Estimates, from a fitted model

For each compound: ML-estimated elastic modulus E [GPa]; ML-estimated Debye θ [K]
intermetallic Li13Ce10Sn13 | 78 251
ZrGe3O16 | 45 322
Rb3Tl3P4S16 | 24 176
Ti5WC6 | 490 800
intermetallic Ti5Ir6 | 230 313
Ti2P3C2N3 | 130 496
TiZr4CGe4 | 220 442
Hf0.9Ni0.1Si0.94 | 250 396
copper(I) fluoride | 37 233
zirconium vanadium boride Zr0.31V0.69B2 | 550 1003
iron palladium carbide Fe3PdC | 180 364
Ni0.65Cu0.35 | 190 418
intermetallic PtCo2 (space group Fd-3m) | 230 350
SrB2H14Pd2 | 31 281
Ti0.55Ta0.44V0.01C0.96N0.04 (space group Fm-3m) | 509 694
FeNi2P6O7 | 150 529